Machine-learning estimates for materials that may not exist

Calculations on CaCo<sub>2</sub>Mn<sub>4</sub>O<sub>12</sub> (space group P1) with ML-r2SCAN+U and HSE06 yield a static ε<sub>r</sub> of 11.4. Calculations on a H interstitial in Y<sub>2</sub>CBr<sub>2</sub> (space group R-3m) with an ML model of the study of a defect (r2SCAN+rVV10, against HSE06's band edges) (remark: further charges may be stable) yield a defect formation energy (DFE) with E<sub>F</sub> at the center of the band gap, under defect-favoring growth conditions of -0.16 eV. With ML-r²SCAN, we obtain for a (111)-oriented Ti<sub>6</sub>Co<sub>7</sub>Al<sub>16</sub> surface (space group C2) an E<sub>surf</sub> of 2.05 J/m2. Calculations on Hf<sub>9</sub>MgSc<sub>5</sub>O<sub>4</sub> (space group Pm-3m) with ML-r²SCAN yield a bulk resistivity at room temperature of 70 μΩ cm. Calculations on a neutral missing O atom in Ni<sub>6</sub>VFe<sub>2</sub>MoO<sub>14</sub> (space group C2) (O-rich) with ML-r2SCAN+U yield a defect formation energy of 3.68 eV. With ML-r²SCAN, we obtain for the (010) surface of Sc4In28As21N5 (space group Imm2) a meta-GGA (r2SCAN) adsorption energy for *H of -0.64 eV. Calculations on HoPdCa (space group F-43m) with ML-r²SCAN (remark: 4f levels left out) yield an estimated VBM–CBM gap of 0.00 eV. Calculations on Zn vacancy (v<sub>Zn</sub>) diffusion in ZnIn<sub>2</sub>PtO<sub>6</sub> (space group R3) (ion charge: 2, path: the easiest) with ML-r2SCAN on a learned potential's paths yield a migration energy of 2.59 eV. With ML-DD-RSH-CAM, we obtain for a substitutional Tc impurity at the Si site in SnSi<sub>23</sub>O<sub>48</sub> (space group C2/m) (remark: further charges may be stable) an E(-/0) - E<sub>VBM</sub> of 5.80 eV. With ML-r2SCAN+rVV10 with HSE06 band edges, we obtain for ML tungsten diselenide in contact with nickel(111) (remark: this method failed a lab check) a barrier height Φ<sub>Bn</sub> of 0.83 eV. Calculations on Hf<sub>2</sub>GeSb<sub>3</sub> (space group P-4m2) with ML-r²SCAN yield a plasma energy ħω_p of 3.77 eV. With ML-r²SCAN, we obtain for a ScNi<sub>2</sub>Ga/aluminum arsenide (001) stack an interfacial energy γ of 0.22 J/m2. Calculations on LaGe on 4H-SiC(0001) with ML-r2SCAN with HSE06 band edges (remark: this method failed a lab check) yield a barrier height Φ<sub>Bn</sub> of 0.99 eV. Calculations on amorphous Co86Zr6B5Fe3 with ML-r²SCAN (remark: a learned potential made the glass; the modulus is about 15% above a fully relaxed glass's) yield an E-modulus of 152 GPa. With ML-r2SCAN with HSE06 band edges, we obtain for an erbium monosilicide/diamond(001) stack (remark: this method failed a lab check; 4f levels left out) a barrier height Φ<sub>Bn</sub> of 4.31 eV. With ML-r²SCAN, we obtain for amorphous Se-Sb-Ti-Hf (23 at.% Sb, 17 at.% Ti and 11 at.% Hf, balance Se) (remark: a learned potential made the glass) a static dielectric constant ε<sub>0</sub> of 25.5. With ML-r2SCAN+U, we obtain for Fe<sub>5</sub>P<sub>4</sub>RhO<sub>17</sub> (space group P-1) an estimated VBM–CBM gap of 0.99 eV. With ML-r2SCAN+U, we obtain for NiFeNb<sub>4</sub>O<sub>12</sub> (space group Cmmm) (at 300 K) a κ<sub>L</sub> (isotopically pure) of 4.9 W/mK. With ML-r2SCAN+rVV10 with HSE06 band edges, we obtain for an orthorhombic palladium monogermanide (011) contact to zinc-blende silver iodide (100), fit 2 (remark: this method failed a lab check) a barrier height Φ<sub>Bn</sub> of 1.27 eV. With ML-PBEsol, we obtain for Zn<sub>8</sub>Zr<sub>7</sub>SiN<sub>16</sub> (space group P1) a bulk modulus K of 157 GPa. Calculations on a neutral missing O atom in Sr<sub>2</sub>AmNbO<sub>6</sub> (space group P2<sub>1</sub>/c) (O-rich) with ML-r²SCAN yield a defect formation energy of 5.73 eV. Calculations on Li<sub>3</sub>ErNb<sub>2</sub>Au<sub>4</sub>S<sub>10</sub> (space group C2/c) with ML-r²SCAN yield a modulus of rigidity (G) of 12.5 GPa. With ML-DD-RSH-CAM, we obtain for O vacancy in AlVO4 (space group P-1) (remark: further charges may be stable) an E(0/+) - E<sub>VBM</sub> of 5.09 eV. Calculations on a (0001)-oriented Ba<sub>3</sub>CaAlSnN<sub>5</sub> surface (space group P6<sub>3</sub>/m) with ML-r²SCAN yield a meta-GGA (r2SCAN) adsorption energy for *H of -0.87 eV.